Estimates, from a fitted model

Columns: ML-estimated fusion temperature [K]; ML-estimated linear thermal expansion coefficient [10⁻⁶/K]; ML-estimated formation energy [eV/atom]; ML-estimated coefficient of thermal conductivity [W/(m K)]; ML-estimated bulk modulus [GPa]
F2Pt: 1049, 8.9, -1.22, 9, 106
CeRb3Br6: 942, 28.5, -2.12, 0.65, 14.2
Ba3Ni2: 814, 20.4, -0.05, 0.9, 17.6
Sr2Ba13: 938, 20.7, -0.03, 9, 9.5
SnV2O7: 1357, -0.9, -2.19, 5.4, 49.7
Gd4Be33Pd16 (space group I-43d): 1686, 10.7, -0.48, 20, 144
NiGa8Sr3Cl32: 567, 20.9, -1.64, 0.9, 16.0
Ni2Ti: 1535, 11.4, -0.37, 15, 184
Ce0.92Eu0.08O1.925: 2709, 11.1, -3.79, 7.9, 197
GaSi: 711, 10.3, -0.01, 10, 73
Er2Mo2O7: 1989, 8.2, -2.93, 3.5, 171
Pt5C2: 1382, 8.7, 0.16, 19, 234
GeOs: 1794, 8.5, -0.11, 6.1, 191
Cu2SnMgSe4: 1113, 8.7, -0.62, 2.7, 56
Sc3Si: 1867, 11.0, -0.62, 3.9, 75
SmRb3Cl6: 1065, 31.3, -2.41, 0.8, 15.6
Sb2Rh3S2: 1333, 11.6, -0.53, 4.3, 110
Hf3H5BrN2O: 1355, 13.0, -1.38, 2.7, 71
CrPdSi: 1513, 12.1, -0.44, 5.6, 142
WSr3N4: 1801, 12.9, -1.09, 2.9, 72